orthorhombic Ag<sub>2</sub>O<sub>3</sub>(010) on orthorhombic GeSe(100)
functional: ML-r2SCAN+rVV10 with HSE06 band edges
hole barrier from Ag<sub>2</sub>O<sub>3</sub> into GeSe: -1.10 eV

monolayer ZrNCl on Sn(101)
functional: ML-r2SCAN+rVV10
work of separation without relaxation: 0.26 J m⁻²

a-Zn<sub>0.53</sub>Ge<sub>0.29</sub>Ga<sub>0.09</sub>Al<sub>0.09</sub>O<sub>x</sub>
functional: ML-r2SCAN+rVV10
remark: a learned potential made the glass
mass density (ρ): 4.90 g/cm^3

tetragonal Cd<sub>2</sub>AuAlTe<sub>4</sub> (I-42m), temperature: 300
functional: ML-r2SCAN+rVV10
average LTC at 300 K excluding isotope scattering, from r2SCAN Boltzmann transport calculations: 0.54 W m⁻¹ K⁻¹

a-Dy<sub>0.7</sub>Ga<sub>0.3</sub>O<sub>0.91</sub>N<sub>0.39</sub> on a 3C-SiC substrate
functional: ML-r2SCAN with hybrid band edges
remark: a learned potential made the glass; this method failed a lab check; 4f levels left out
conduction band offset (barrier for electrons): 1.67 eV

amorphous lanthanum titanium yttrium oxynitride (La<sub>0.53</sub>Ti<sub>0.41</sub>Y<sub>0.06</sub>O<sub>1.038</sub>N<sub>0.445</sub>)
functional: ML-r2SCAN with HSE06's shift
remark: a learned potential made the glass; this method failed a lab check
predicted E<sub>g</sub> (Tauc): 3.43 eV

LiTiMnH6 (F-43m)
functional: ML-r2SCAN meta-GGA
shear elastic modulus: 75 GPa

cubic CdS(100) on hexagonal LaBr<sub>3</sub>(10-11)
functional: ML-r2SCAN+rVV10 with HSE06 band edges
hole barrier from CdS into LaBr<sub>3</sub>: 1.11 eV

cubic Nb (niobium metal) (Im-3m), dilute Ca dopant
functional: ML-r2SCAN meta-GGA
heat of solution ΔH<sub>sol</sub> from the pure element: 2.32 eV

GaAs/Al<sub>x</sub>Ga<sub>1−x</sub>As (x = 0.375) interface (substrate: GaSb(001))
functional: ML-HSE06 + spin-orbit coupling
remark: this method failed a lab check
hole barrier from GaAs into Al<sub>0.375</sub>Ga<sub>0.625</sub>As: 0.19 eV

orthorhombic InAsO<sub>4</sub> (indium(III) arsenate) (Pnma)
functional: ML-r2SCAN+rVV10
effective mass of electrons: 0.33 mₑ

K3In2Te4S (P-1)
functional: ML-r2SCAN meta-GGA
effective mass of a hole (m*<sub>h</sub>): 2.30 mₑ

ZnTiO<sub>3</sub>(0001) (ilmenite type)/Mg(0001) interface
functional: ML-r2SCAN+rVV10 with HSE06 band edges
electron Schottky barrier: 0.73 eV

monoclinic Mn<sub>2</sub>TeSe<sub>3</sub> (Cm)
functional: ML-r2SCAN meta-GGA
enthalpy of formation: -0.58 eV per atom

hexagonal TaB<sub>2</sub>(10-12) contact on cubic BaSnO<sub>3</sub>(100)
functional: ML-r2SCAN+rVV10 with HSE06 band edges
remark: this method failed a lab check
electron Schottky barrier: -0.51 eV

MgPd6H12 (R-3)
functional: ML-r2SCAN meta-GGA
predicted E<sub>g</sub>: 0.00 eV

triclinic SrTi<sub>4</sub>O<sub>8</sub> (P-1)
functional: ML-r2SCAN+U
effective mass of a hole (m*<sub>h</sub>): 6.6 mₑ

monoclinic HfTa<sub>2</sub>V<sub>2</sub>W<sub>12</sub>Os<sub>2</sub> (C2/m), neutral Hf vacancy, Hf-rich limit
functional: ML-r2SCAN meta-GGA
formation energy: 4.28 eV

In<sub>0.375</sub>Ga<sub>0.625</sub>As<sub>0.8125</sub>Sb<sub>0.1875</sub>/In<sub>0.625</sub>Ga<sub>0.375</sub>As<sub>0.5</sub>P<sub>0.5</sub> interface (substrate: In<sub>0.375</sub>Al<sub>0.625</sub>As(001))
functional: ML-HSE06 + spin-orbit coupling
remark: this method failed a lab check
electron barrier from In<sub>0.375</sub>Ga<sub>0.625</sub>As<sub>0.8125</sub>Sb<sub>0.1875</sub> into In<sub>0.625</sub>Ga<sub>0.375</sub>As<sub>0.5</sub>P<sub>0.5</sub>: 0.10 eV

a-B<sub>0.51</sub>Co<sub>0.31</sub>Ta<sub>0.11</sub>Ni<sub>0.07</sub>
functional: ML-r2SCAN meta-GGA
remark: a learned potential made the glass
formation energy per atom: -0.15 eV per atom

a-As<sub>0.53</sub>Se<sub>0.47</sub>
functional: ML-r2SCAN+D3
remark: a learned potential made the glass
formation energy per atom: 0.02 eV per atom

CdTe/InAs interface (substrate: GaSb(110))
functional: ML-HSE06 + spin-orbit coupling
remark: this method failed a lab check
electron barrier from CdTe into InAs: -1.11 eV

TaN(100)/single-layer SnS<sub>2</sub>
functional: ML-r2SCAN+rVV10 with HSE06 band edges
remark: this method failed a lab check
electron Schottky barrier: 0.34 eV

monoclinic Cs<sub>3</sub>K<sub>3</sub>Ba<sub>4</sub>Ta<sub>2</sub>O<sub>12</sub> (Cm)
functional: ML-r2SCAN+rVV10
effective mass of electrons: 0.69 mₑ